Estimated by a model fitted to DFT

At the ML-estimated HSE06 level, the Zn_C–H_i pair in 4H-carborundum shows an E_bind for Zn_C[0] + H_i[1+] -> (Zn_C–H_i)[1+] (energy cost of separating the pair) of 1.44 eV. According to surrogate HSE06, the N_O–Se_O pair in low quartz (silicon(IV) oxide) has an E_bind for N_O[0] + Se_O[0] -> (N_O–Se_O)[0] (energy cost of separating the pair) of 0.36 eV. According to ML-predicted HSE06, the As_In–B_In pair in zinc-blende indium monophosphide has an E_bind for Fermi level at the conduction band minimum (energy cost of separating the pair) of 0.13 eV. According to ML-estimated HSE06, the Fe_Al–W_Al pair in α-aluminum(III) oxide has an E_bind for Fe_Al[1-] + W_Al[1+] -> (Fe_Al–W_Al)[0] (energy cost of separating the pair) of 0.86 eV.